Machine-learning estimates, not calculations

Within surrogate r2SCAN+rVV10, MnF2 (100) covered by LaSb (100) (remark: this method failed a lab check: work of separation) is found to have a work per unit area to separate the interface into two free surfaces of 0.86 J m⁻².

Within surrogate r2SCAN+rVV10, TbHg (111) covered by Ta (110) is found to have a work per unit area to separate the interface into two free surfaces of 2.96 J m⁻².